Approximate values from a learned model for materials that may not exist

SnInSiP [Pmn2₁] by ML-DFT-r2SCAN -> electronic part of the relative permittivity at the r²SCAN level 12.4
Sr₃BaSb₂O [I4mm] by ML-DFT-HSE06 -> electronic dielectric constant 7.05
KCs₂Sb₂Cl₉ [P2₁2₁2₁] by ML-r2SCAN and r2SCAN+rVV10 -> electronic dielectric constant 3.34
SrSnP₂O₈ [C2/m] by ML-DFT-r2SCAN -> electronic part of the relative permittivity at the r²SCAN level 2.78
LaAg₅O₄ [P2₁/c] by ML-DFT-r2SCAN -> electronic part of the relative permittivity at the r²SCAN level 6.49
Pu₂NiO₈ [C2/m] by ML-DFT-HSE06 -> electronic dielectric constant 5.58
Mg₄Se₃S [Pmm2] by ML-DFT-HSE06 -> electronic dielectric constant 4.15
ZnLiNaP₂O₇ [P2₁2₁2₁] by ML-DFT-HSE06 -> electronic dielectric constant 2.37
In₂₀Cd₅Sb₈As₁₂Se₃S₂ [Cm] by ML-DFT-r2SCAN -> electronic part of the relative permittivity at the r²SCAN level 12.5
Sn₂SO₃ [R3] by ML-DFT-r2SCAN -> electronic part of the relative permittivity at the r²SCAN level 4.21
WNiCaSrO₆ [Pc] by ML-DFT-HSE06 -> electronic dielectric constant 4.29
Zn₅TeS₄ [P3m1] by ML-r2SCAN and r2SCAN+rVV10 -> electronic dielectric constant 6.02
Sr2CoNbO6 [C2/m] by ML-r2SCAN+U and HSE06 -> electronic dielectric constant 5.12
ZnY₈Ba₃O₁₆ [Cc] by ML-B3LYP -> electronic dielectric constant 3.71
N₄H₁₄NiP₂O₄Cl₂ [P1̄] by ML-DFT-r2SCAN -> electronic part of the relative permittivity at the r²SCAN level 2.68
InAsO₃ [R3m] by ML-DFT-HSE06 -> electronic dielectric constant 3.34